{"formula": "monoclinic Sr3Mo2O7F4", "sg": "Cm", "xc": "ML-HSE06", "estimated band gap [eV]": 5.13}
{"formula": "monoclinic CuSn2Sb3", "sg": "Cc", "xc": "ML-HSE06", "estimated band gap [eV]": 0.03}
{"formula": "GeSi2N4", "sg": "P2", "xc": "ML-HSE06", "estimated band gap [eV]": 5.18}
{"formula": "tetragonal ZnPt2Ru3O12", "sg": "P-421m", "xc": "ML-HSE06", "estimated band gap [eV]": 0.19}
{"formula": "Cr(NH3)2HTa2O7·3H2O", "sg": "P-1", "xc": "ML-HSE06", "estimated band gap [eV]": 5.02}
{"formula": "cubic Cu2MnI3Cl", "sg": "I213", "xc": "ML-HSE06", "estimated band gap [eV]": 3.25}
{"formula": "GaSnSbO6", "sg": "P42nm", "xc": "ML-HSE06", "estimated band gap [eV]": 3.08}
{"formula": "Sr4Ba3O10", "sg": "Pbca", "xc": "ML-HSE06", "estimated band gap [eV]": 4.46}
{"formula": "rhombohedral ordered K0.5Li1.5TiF6", "sg": "R-3c", "xc": "ML-HSE06", "estimated band gap [eV]": 6.89}
{"formula": "orthorhombic CsHo2AgPoSe3", "sg": "Cmcm", "xc": "ML-HSE06", "remark": "4f levels left out", "estimated band gap [eV]": 1.68}
{"formula": "tetragonal Ba4In2Pd2Se7", "sg": "P4/mmm", "xc": "ML-G0W0 with spin-orbit coupling", "estimated band gap [eV]": 1.18}
{"formula": "monoclinic Ag2NbF8", "sg": "C2/m", "xc": "ML-HSE06", "estimated band gap [eV]": 0.00}
{"formula": "trigonal FrKNaAs", "sg": "P-3m1", "xc": "ML-HSE06", "estimated band gap [eV]": 0.56}
{"formula": "V3Cr3Co6O16", "sg": "R3", "xc": "ML-HSE06", "estimated band gap [eV]": 2.68}
{"formula": "Na2AgF6", "sg": "P42/mnm", "xc": "ML-PBE0", "estimated band gap [eV]": 3.33}
{"formula": "monoclinic Pb2O(OH)I", "sg": "C2/m", "xc": "ML-DD-r²SCANH with spin-orbit coupling", "estimated band gap [eV]": 3.16}